Surrogate-model predictions

crystal  space group  case  method  result
zinc-blende SiGe  F-43m  P on Ge's site next to interstitial Li, an ordered alloy  surrogate HSE06  fixed-charge binding energy for P_Ge(+1) + Li_i(+1) → P_Ge–Li_i(+2) -0.43 eV
wurtzite AlN  -  B_Al-La_Al complex  ML-predicted HSE06  binding energy of the 0 complex 0.59 eV